Learned estimates of DFT results (not simulated directly)

GaH3 (Fd-3m) by ML-r2SCAN (remark: without LO-TO splitting) -> top optical phonon 2109 cm-1
BiCo(VO4)2 (P-3m1, #164) by ML-r2SCAN+U -> mean electron mass 5.5 m_e